Estimates for ideal, clean interfaces

formula & method & remark & work of separation W$_{sep}$ [J/m2] \\
\hline
palladium(001)/Si-terminated trivanadium silicide (111) interface & ML-estimated r2SCAN+rVV10 & this method has passed no lab check, and failed one on pairs that react & 4.63 \\
hexagonal titanium monoselenide (10-10)/monoclinic zinc tungstate (111) interface & ML-estimated r2SCAN+rVV10 & this method failed a lab check: work of separation & 0.76 \\
hexagonal Ti$_{2}$AlC(0001)/cubic indium antimonide (110) interface & ML-estimated r2SCAN+rVV10 & this method failed a lab check: work of separation & 2.49 \\
cubic zinc aluminate (110)/chalcopyrite magnesium germanium arsenide (110) interface & ML-estimated r2SCAN+rVV10 & - & 1.21 \\
rhombohedral PdCoO$_{2}$(01-12)/fcc cobalt(100) interface & ML-estimated r2SCAN+rVV10 & - & 2.99 \\
orthorhombic Ti$_{9}$Se$_{2}$(010)/tetragonal KInTe$_{2}$(110) interface & ML-estimated r2SCAN+rVV10 & this method failed a lab check: work of separation & 1.49 \\
cubic potassium bromide (100)/monoclinic yttrium oxyorthogermanate (10-1) interface & ML-estimated r2SCAN+rVV10 & - & 0.7 \\
gallium(010)/Y-terminated yttrium diboride (0001) interface & ML-estimated r2SCAN+rVV10 & this method has passed no lab check, and failed one on pairs that react & 2.59 \\
CuZn(110)/iridium oxide (101) interface & ML-estimated r2SCAN+rVV10 & this method has passed no lab check, and failed one on pairs that react & 2.54 \\
Cmcm BaPd(010) on P63/mmc Lu(10-10) & ML-estimated r2SCAN+rVV10 & - & 1.62 \\
titanium dioxide (100) [P4$_{2}$/mnm]/rhombohedral lithium cobalt oxide (0001) interface & ML-estimated r2SCAN+rVV10 & - & 0.75 \\
PbFCl-type barium hydride chloride (001)/tetragonal lead tetrafluoride (001) interface & ML-estimated r2SCAN+rVV10 & - & 0.86 \\